Machine-learning estimates for possibly hypothetical materials (not calculations).

Task: estimate the ML-r²SCAN+rVV10 result for monolayer MoSi2N4 on Ga(010).
Answer: unrelaxed work of separation 0.25 J/m²

Q: What does ML-r²SCAN+rVV10 give for monolayer SnSe2 on TaN(110)?
A: The unrelaxed work of separation is 5.54 J/m².

Q: What does ML-r²SCAN+rVV10 give for 1L-h-BN on a Ti₂CCl₂ electrode?
A: The unrelaxed work of separation is 0.26 J/m².

Q: What does ML-r²SCAN+rVV10 give for 1L-ZrS₃ on a ZrSiSe electrode?
A: The unrelaxed work of separation is 0.30 J/m².

Task: estimate the ML-r²SCAN+rVV10 result for monolayer ZrS2 on NiSi2(111).
Answer: unrelaxed work of separation 0.72 J/m²

Task: estimate the ML-r²SCAN+rVV10 result for 1L-TiS₃ on a HfSiS electrode.
Answer: unrelaxed work of separation 0.33 J/m²

Q: What does ML-r²SCAN+rVV10 give for 1L-WSi₂N₄ on a RuO₂ (110) electrode?
A: The unrelaxed work of separation is 0.41 J/m².

Q: What does ML-r²SCAN+rVV10 give for 1L-WSSe (Se side down) on a Pd (100) electrode?
A: The unrelaxed work of separation is 1.32 J/m².